Predictions of a model fitted to DFT for materials that may not exist.

ML-HSE06 predicts that Ce3Te4S2 (P3m1) has a predicted bandgap energy of 0.04 eV. ML-HSE06 gives triclinic Zn$_3$Te$_2$Se (P1) a predicted bandgap energy of 2.22 eV.